crystal & symmetry & theory & electron polaron mass [m_e] \\
\hline
Tl$_{4}$P$_{2}$S$_{6}$ & C2/m, no. 12 & ML-DFT (r2SCAN) & 0.81 \\
Nd$_{2}$Ta$_{4}$Zn$_{4}$O$_{17}$ & Amm2, no. 38 & ML-DFT (r2SCAN) & 1.57 \\
HgAgScTe$_{3}$ & P2$_{1}$/m, no. 11 & ML-r2SCAN+rVV10 and r2SCAN & 0.47 \\
YLiS$_{2}$ & P$\bar{4}$2$_{1}$m, no. 113 & ML-DFT (r2SCAN) & 0.77 \\
SrS2O7 & P-1 & ML-DFT (r2SCAN) & 1.67 \\
Rb$_{2}$GeTeSeS & C2/m, no. 12 & ML-r2SCAN+rVV10 and r2SCAN & 1.26 \\
Rb$_{3}$VCu$_{3}$Se$_{2}$S$_{5}$ & C2/c, no. 15 & ML-DFT (r2SCAN) & 3.13 \\
aluminum monosulfide & P6$_{3}$/mmc, no. 194 & ML-DFT (r2SCAN) & 0.69 \\